Estimates, from a fitted model

For each compound: ML-estimated elastic constant C12 [GPa]; ML-estimated thermal conductivity k [W/m·K]; ML-estimated highest optical mode frequency [cm⁻¹]
K2RbBiBr6 is 9, 0.362, 178
FeH is 110, 29.4, 1039
CaIF is 18, 2.33, 343
NaBe6Tl3F16 is 21, 1.15, 865
Rb0.05Cs0.95 (space group Fm-3m) is 2.3, 18.0, 138
Fe0.8Pd0.2 is 130, 58, 286
Mn2.7Fe0.3Al2Si3O12 is 110, 4.30, 1010
AgBi2Te3Br is 26, 0.408, 140